# Neural-network predictions (not first-principles results)

crystal, functional, remark, predicted Tauc gap energy ET [eV]
(P₂O₅)₀.₇₈₆(TiO₂)₀.₂₁₄ glass, ML-r2SCAN with HSE06's shift, a learned potential made the glass; this method failed a lab check, 4.36
amorphous Nb58Ti28Ta9Ba5 oxide, ML-r2SCAN with HSE06's shift, a learned potential made the glass; this method failed a lab check, 4.15
(Bi₂O₃)₀.₃₇₉(ZrO₂)₀.₆₂₁ glass, ML-r2SCAN with HSE06's shift, a learned potential made the glass; this method failed a lab check, 3.50
Ge₇Si₇₅Te₁₈ glass (at.%), ML-r2SCAN with HSE06's shift, a learned potential made the glass; this method failed a lab check, 0.99
amorphous Ag5Se78Te17, ML-r2SCAN with HSE06's shift, a learned potential made the glass; this method failed a lab check, 0.87
amorphous Si51Mo49 oxynitride with 39% N, ML-r2SCAN with HSE06's shift, a learned potential made the glass; this method failed a lab check, 3.27
amorphous Si65In17Al14La4 oxide, ML-r2SCAN with HSE06's shift, a learned potential made the glass; this method failed a lab check, 5.06
amorphous Ti53Te47 oxide, ML-r2SCAN with HSE06's shift, a learned potential made the glass; this method failed a lab check, 3.61
(SiO₂)₀.₇₈(Ta₂O₅)₀.₁₇₁(P₂O₅)₀.₀₄₉ glass, ML-r2SCAN with HSE06's shift, a learned potential made the glass; this method failed a lab check, 5.29
amorphous Ta81Ge19 oxide, ML-r2SCAN with HSE06's shift, a learned potential made the glass; this method failed a lab check, 4.78
PO₀.₄₉N₁.₃₄ glass, ML-r2SCAN with HSE06's shift, a learned potential made the glass; this method failed a lab check, 5.19
amorphous Si55Al45 oxynitride with 33% N, ML-r2SCAN with HSE06's shift, a learned potential made the glass; this method failed a lab check, 5.39
As₂₆Sb₁₉Se₅₅ glass (at.%), ML-r2SCAN with HSE06's shift, a learned potential made the glass; this method failed a lab check, 1.38
La₀.₇₁In₀.₂₉O₀.₉₈N₀.₃₅ glass, ML-r2SCAN with HSE06's shift, a learned potential made the glass; this method failed a lab check, 2.75
amorphous Ti56Zn44 oxide, ML-r2SCAN with HSE06's shift, a learned potential made the glass; this method failed a lab check, 4.05
Al₀.₈₃Ga₀.₁₇O₁.₂₇N₀.₁₆ glass, ML-r2SCAN with HSE06's shift, a learned potential made the glass; this method failed a lab check, 4.48
(SiO₂)₀.₇₃₄(Al₂O₃)₀.₀₆₄(ZnO)₀.₁₁₇(GeO₂)₀.₀₈₅ glass, ML-r2SCAN with HSE06's shift, a learned potential made the glass; this method failed a lab check, 5.54
"GeO₂–TiO₂ glass (69 mol% GeO₂, 31 mol% TiO₂)", ML-r2SCAN with HSE06's shift, a learned potential made the glass; this method failed a lab check, 4.74
amorphous Zr76Zn24 oxide, ML-r2SCAN with HSE06's shift, a learned potential made the glass; this method failed a lab check, 5.04
Ge₄₂As₁₆Te₁₃Se₂₉ glass (at.%), ML-r2SCAN with HSE06's shift, a learned potential made the glass; this method failed a lab check, 0.66
Si₀.₆₃Mg₀.₂₅Zr₀.₀₇Y₀.₀₅O₁.₃₆N₀.₂₄ glass, ML-r2SCAN with HSE06's shift, a learned potential made the glass; this method failed a lab check, 5.03
amorphous As56B28Te8Li8 oxide, ML-r2SCAN with HSE06's shift, a learned potential made the glass; this method failed a lab check, 4.55
Al₀.₃₃Y₀.₂₉Si₀.₂₃Hf₀.₁₅O₁.₅₇N₀.₀₈ glass, ML-r2SCAN with HSE06's shift, a learned potential made the glass; this method failed a lab check, 5.39
(ZrO₂)₀.₇₇₉(La₂O₃)₀.₁₆₃(HfO₂)₀.₀₅₈ glass, ML-r2SCAN with HSE06's shift, a learned potential made the glass; this method failed a lab check, 5.19